# Estimates from a network trained on simulations for materials that may not exist (not simulated directly)

KNbO3/NaTaO3 heterojunction, (001) orientation, at the in-plane lattice constant of BaTiO3 | an ML model of a dielectric-dependent hybrid+SOC (remark: this method failed a lab check) | conduction band step from KNbO3 to NaTaO3: 0.98 eV